| Compound | Symmetry | Method | Elastic constant (C11) [GPa] |
|---|---|---|---|
| orthorhombic CaP3Sc2 | Immm, no. 71 | ML-r²SCAN | 142 |
| rhombohedral CoO3Sc | R-3, no. 148 | ML-r²SCAN+U | 369 |
| tetragonal FGa2Sr4Zn | P4/mmm, no. 123 | ML-r²SCAN | 65 |
| BaSb2InS4 | P1 | ML-r²SCAN+rVV10 | 52 |
| tetragonal Bi2RhZr4 | I4/mcm, no. 140 | ML-r²SCAN | 151 |
| tetragonal Ag4Sb | P4/nbm, no. 125 | ML-r²SCAN | 111 |
| hexagonal Ag2Eu3S2SeSm | P-6m2, no. 187 | ML-r²SCAN+rVV10 | 96 |
| orthorhombic Rh5Sn | Cmmm, no. 65 | ML-r²SCAN | 338 |